Approximate values from a learned model for materials that may not exist (not simulated directly):

crystal & symmetry & theory & birefringence at 589 nm \\
\hline
KNaAs2P4S12 & P-31m & ML-r²SCAN+rVV10 shifted to the HSE06 gap & 0.30 \\